Estimates, from a fitted model

# ML-estimated fundamental band gap [eV]; ML-estimated melting point [K]; ML-estimated bulk modulus B [gigapascals]; ML-estimated highest zone-centre phonon frequency [THz]; ML-estimated linear expansion coefficient [10⁻⁶/K]
K2Ag3Sb3S6.79Te0.21: 1.97 784 23.5 10.2 21
LaBr2.75Cl0.25: 5.43 1079 30.8 5.53 25
Cd0.92Zn0.08As2: 0.99 900 45.8 7.93 7.0
Ga0.8As1.2Te0.3: 0.97 1138 58 8.33 8.0
Cl12CuRb4Sb2: 1.31 656 17.4 9.37 31
MnCdO3: 1.88 1560 192 19.8 9
InY3S6: 2.25 1660 75 10.7 11
AgAl(SeO4)2: 3.74 864 56 29.7 13
Ag2SiS2Se: 2.41 971 53 16.5 9
CsTiPO5: 3.30 1406 80 34.3 9
CoC2(ON)2: 3.86 788 36.5 72.1 13
Zr0.9HfTi0.1O4: 4.41 2458 175 23.3 6.6
Ag3SbS2.9O0.1 (R3c, no. 161): 1.92 757 28.2 11.3 17
Ag2CdSnS4: 1.82 1163 51 10.4 4.8
Ag2Ga2GeS6: 2.73 1116 45.5 12.6 8
Na0.5GePb1.75S3.8O0.2: 2.13 1017 32.8 15.4 15